Values estimated by a neural network for materials that may not exist (not calculations)

ML-r2SCAN+rVV10 gives Rb6Li2In16Te7Se21 (P31c) (T/K = 300) an isotope-pure lattice thermal conductivity (LTC) of 0.49 W m⁻¹ K⁻¹.

ML-r2SCAN+rVV10 gives GaCu2IBrF3 (Cm) (T/K = 300) an isotope-pure lattice thermal conductivity (LTC) of 1.09 W m⁻¹ K⁻¹.

ML-r2SCAN meta-GGA gives SrCa3CdO5 (P-43m) (T/K = 300) an isotope-pure lattice thermal conductivity (LTC) of 8.8 W m⁻¹ K⁻¹.

ML-r2SCAN+U gives MgCuTiO4 (P-6c2) (T/K = 300) an isotope-pure lattice thermal conductivity (LTC) of 7.1 W m⁻¹ K⁻¹.

ML-r2SCAN+rVV10 gives Lu(OH)2Cl (I4/mcm) (T/K = 300) an isotope-pure lattice thermal conductivity (LTC) of 6.1 W m⁻¹ K⁻¹.

ML-r2SCAN+rVV10 gives Hf3H4C5N2O11 (Cmcm) (T/K = 300) an isotope-pure lattice thermal conductivity (LTC) of 2.49 W m⁻¹ K⁻¹.

ML-r2SCAN meta-GGA predicts that BiGa3O6 (C2) (T/K = 300) has an isotope-pure lattice thermal conductivity (LTC) of 2.58 W m⁻¹ K⁻¹.

ML-r2SCAN+rVV10 gives Cs2Li2SiS4 (R-3) (T/K = 300) an isotope-pure lattice thermal conductivity (LTC) of 1.01 W m⁻¹ K⁻¹.

ML-r2SCAN meta-GGA gives TcP3O9 (P-1) (T/K = 300) an isotope-pure lattice thermal conductivity (LTC) of 3.6 W m⁻¹ K⁻¹.

ML-r2SCAN meta-GGA gives Sr4Li6Ge3O14 (P1) (at 300 K) an isotope-pure lattice thermal conductivity (LTC) of 1.61 W m⁻¹ K⁻¹.

ML-r2SCAN meta-GGA predicts that Ca2SiO4 (P21/m) (T/K = 300) has an isotope-pure lattice thermal conductivity (LTC) of 4.2 W m⁻¹ K⁻¹.

ML-r2SCAN+rVV10 gives CsInS2 (P21/c) (T/K = 300) an isotope-pure lattice thermal conductivity (LTC) of 0.63 W m⁻¹ K⁻¹.